Machine-learning estimates, not calculations

{"compound": "monoclinic ZrO2", "system": "Cu interstitial beside the Zr vacancy", "method": "ML-HSE06", "remark": "shallow levels aren't counted", "-2/-3 level relative to the VBM [eV]": 3.51}
{"compound": "wurtzite AlN", "system": "C on N's site next to In on Al's site", "method": "estimated HSE06", "remark": "shallow levels aren't counted", "+3/+1 thermodynamic level (from VBM) [eV]": 0.48}
{"compound": "germanium", "system": "P on Ge's site next to Pd on Ge's site", "method": "surrogate HSE06", "remark": "shallow levels aren't counted", "thermodynamic +1/0 level above the valence band [eV]": 0.2}
{"compound": "baddeleyite-type HfO2", "system": "single W atom replacing Hf in the first coordination shell of Mn substituting for Hf", "method": "ML-estimated HSE06", "remark": "shallow levels aren't counted", "energy of the -3/-4 transition above the valence band top [eV]": 5.57}
{"compound": "bixbyite In2O3", "system": "C on O's site next to Mn on In's site", "method": "ML-predicted HSE06", "remark": "shallow levels aren't counted", "transition level above valence band (+4/+2) [eV]": 2.07}
{"compound": "α-quartz SiO2", "space_group": "P3221", "system": "interstitial Cu next to interstitial H", "method": "ML-HSE06", "remark": "shallow levels aren't counted", "position of the +3/+2 level above the VBM [eV]": 0.67}
{"compound": "quartz-type GeO2", "system": "Mo_Ge substitution next to substitutional S on the O sublattice", "method": "ML-predicted HSE06", "remark": "shallow levels aren't counted", "transition level above valence band (+2/+1) [eV]": 2.51}
{"compound": "beta-Si3N4", "system": "complex of a single K atom replacing Si and a vacancy on the Si sublattice at nearest-neighbour separation", "method": "estimated HSE06", "remark": "shallow levels aren't counted", "-3/-4 level relative to the VBM [eV]": 3.57}